* ordered Sr0.4Ca0.6Hf0.6Ti0.4N2 in P-1: ML-DD-r²SCANH with spin-orbit coupling estimated band gap 2.28 eV
* Cs2Hg3I4F4 in P212121: ML-G0W0 with spin-orbit coupling estimated band gap 3.71 eV
* Sn2Th3N2 in C2/m: ML-hybrid DFT (HSE06) estimated band gap 0.00 eV
* IrAcRa2O6 in P-62m: ML-hybrid DFT (HSE06) estimated band gap 1.31 eV
* ZnNa2GeS4 in Pmn21: ML-hybrid DFT (HSE06) estimated band gap 3.25 eV
* Ge5S6 in C2/m: ML-hybrid DFT (HSE06) estimated band gap 0.95 eV
* V6Ta2CaGe5S10 in C2: ML-hybrid DFT (HSE06) estimated band gap 0.24 eV
* WZrCa2O6 in P21/c: ML-hybrid DFT (HSE06) estimated band gap 1.25 eV